A fitted model's guesses for real and hypothetical materials (not first-principles results):

ML-r2SCAN meta-GGA gives amorphous 75B₂O₃·10.2Al₂O₃·14.8TiO₂ (remark: a learned potential made the glass) a static dielectric constant of 4.4.
ML-r2SCAN meta-GGA predicts that RhNaTe₂ (P3̄m1, #164) has an estimated band gap of 0.5 eV.